Read every value below as a machine-learned estimate of what the stated method would give, not as a calculation or measurement. Some random noise has been added.

System: the Ba_Ge substitutional defect and the Al_i defect side by side in SiGe (remark: all defects neutral); functional: ML-HSE06; defect-defect binding energy: about 3.14 eV.
Within ML-HSE06, the cumulative binding energy for a vacancy whose nearest neighbours include two Te and one Zn in Si (Fd-3m) (remark: all defects neutral) comes to 7.6 eV.
According to ML-HSE06, the complex binding energy (sum of the two neutral formation energies minus that of the neutral pair) for S at a site normally held by Si paired with Sb at a site normally held by Ge at nearest-neighbour distance in SiGe equals about 1.2 eV.
According to ML-HSE06, the association energy (energy released on pairing, with all species neutral) for a complex of Sn occupying one Ge site and substitutional Zn on the Ge site at nearest-neighbour separation in Ge (Fd-3m) equals 0.1 eV.
Checked the ML-HSE06 pair dissociation energy (energy needed to split the neutral pair into isolated neutral defects) for the F interstitial as a nearest neighbour of Ru at a site normally held by Si in silicon and got 0.7 eV.
Next is substitutional Ag on the Ge site paired with Re on the Si sublattice at nearest-neighbour distance in SiGe, ordered as zinc blende (the real alloy is random), where ML-HSE06 puts the pair binding energy (neutral charge states, negative if unbound) at 0.9 eV.
Note on the nearest-neighbour configuration of substitutional Y on the Ge site and Nb occupying one Si site in SiGe, ordered as zinc blende (the real alloy is random): defect binding energy (pair and separate parts all uncharged, positive means bound) with ML-HSE06 is about 3.8 eV.
For a single Au interstitial as a nearest neighbour of substitutional Sc on the Si site in Si, the defect binding energy (pair and separate parts all uncharged, positive means bound) at the ML-HSE06 level of theory is 2.7 eV.
What does ML-HSE06 give for the binding energy of the added interstitial of the vacancy-centred Ga2V cluster in Ge after capturing interstitial Na (remark: all defects neutral)? 1.7 eV.
